crystal & space group & functional & valence-band spin-splitting constant [eV Å] \\
\hline
Cd$_{12}$Hg$_{3}$Sb$_{4}$Te$_{3}$Se$_{18}$ & P4/n & ML-r2SCAN+SOC & 0.000 \\